Estimated by a model fitted to DFT

## orthorhombic NiGe (001) grown on orthorhombic TiSi (210)
ML-estimated r2SCAN+rVV10 results
work of separation (WoS): 2.3 J m⁻²

## cubic Mg2Sn (110) grown on tetragonal InGaAs2 (100) [zincblende (110)]
ML-estimated r2SCAN+rVV10 results
work of separation (WoS): 0.87 J m⁻²

## Pm-3m MgAu(111) on Fd-3m LaMg2(111)
ML-estimated r2SCAN+rVV10 results
work of separation (WoS): 2.29 J m⁻²

## R-3m TlBiS2(10-14) on F-43m SiC(110)
ML-estimated r2SCAN+rVV10 results
work of separation (WoS): 1.86 J m⁻²

## hexagonal AgCoO2 (0001) grown on NaCl-type KI (110)
ML-estimated r2SCAN+rVV10 results
work of separation (WoS): 0.78 J m⁻²

## cubic Nb3Ge (111) grown on CsCl-type TiRe (111)
ML-estimated r2SCAN+rVV10 results
work of separation (WoS): 6.42 J m⁻²

## NiAl(110) on PbWO4(001) (scheelite structure)
ML-estimated r2SCAN+rVV10 results
remark: this method failed a lab check: a work of adhesion's change between two substrates
interfacial cleavage energy: 0.72 J m⁻²

## orthorhombic YGe (001) grown on chalcopyrite CaGeN2 (001)
ML-estimated r2SCAN+rVV10 results
remark: this method failed a lab check: work of separation
work of separation (WoS): 2.08 J m⁻²

## Fm-3m LaTe(100) on Pnma BaSi2O5(100)
ML-estimated r2SCAN+rVV10 results
remark: this method failed a lab check: work of separation
work of separation (WoS): 0.64 J m⁻²

## tetragonal PdHg (101) grown on CrSi2-type TaGe2 (10-11)
ML-estimated r2SCAN+rVV10 results
work of separation (WoS): 2.14 J m⁻²

## R-3m Ti5Al2C3(0001) on Fd-3m LaRu2(110)
ML-estimated r2SCAN+rVV10 results
work of separation (WoS): 4.13 J m⁻²

## cubic TaC (100) grown on tetragonal CaHI (001)
ML-estimated r2SCAN+rVV10 results
remark: this method failed a lab check: work of separation
work of separation (WoS): 0.36 J m⁻²